Compound, Space group, Theory, α_el [Å³ per formula unit]
KBa2InSe4, I-42m, ML-r²SCAN and r²SCAN+rVV10, 35
CrSi₂F₆, P4/n, ML-r²SCAN+U+rVV10 and HSE06, 9
Ni₂MnTiO₆, R3, ML-HSE06, 15
V₂Ge₄O₁₁, R3c, ML-r²SCAN+U and HSE06, 22
Tb₃PrAs₄O₁₆, P2₁/c, ML-r2SCAN, 33
BaZnF5, Pm, ML-r²SCAN+U and HSE06, 10
MgP₂O₄, P4₂/mbc, ML-r2SCAN, 9
SrBi₂SiO₆, R3, ML-HSE06, 18
BaNa₂P₈, P3̄, ML-r²SCAN and r²SCAN+rVV10, 39
tephroite (Mn₂SiO₄), -, ML-r²SCAN+U and HSE06, 8
InMoO₄, I4₁md, ML-HSE06, 10
Cr₂SiO₄, R3̄, ML-r²SCAN+U and HSE06, 9